Machine-learning estimates, not calculations

compound & method & interfacial work of separation [J m-2] \\
\hline
I4/mmm MoSi2 (110)/Fm-3m TiC (100) stack & ML-predicted r2SCAN+rVV10 & 2.7 \\
P6_3/mmc Ti2InN (0001)/R-3m Y2C (10-14) stack & ML-predicted r2SCAN+rVV10 & 2.7 \\
Pa-3 FeS2 (100)/P2_1/c La2Si2O7 (011) stack & ML-predicted r2SCAN+rVV10 & 0.4 \\
I4/mcm KInTe2(100) on Fm-3m PbSe(111) & ML-predicted r2SCAN+rVV10 & 0.3 \\